Properties predicted by machine learning for materials that may not exist (not first-principles results).

trigonal Tl2Bi2SnO6 (space group No. 147); ML-r2SCAN+rVV10; hole mass 1.10 m_e
monoclinic Ca2Sn(OH)8 (space group No. 14); ML-r2SCAN+rVV10; hole mass 9.4 m_e
trigonal SrLiCdB5O10 (space group No. 145); ML-r²SCAN; hole mass 10.1 m_e
monoclinic NiSeO2 (space group No. 5); ML-r2SCAN+U+rVV10; hole mass 1.99 m_e
trigonal LiHoMo2O8 (space group No. 164); ML-r²SCAN; hole mass 3.7 m_e
triclinic sodium niobate (NaNbO3) (space group No. 2); ML-r²SCAN; hole mass 6.1 m_e
Cs2SnNF11 (space group P-1); ML-r²SCAN; hole mass 34 m_e
CrSnTaO6 (space group P42nm); ML-r2SCAN+U; hole mass 8.5 m_e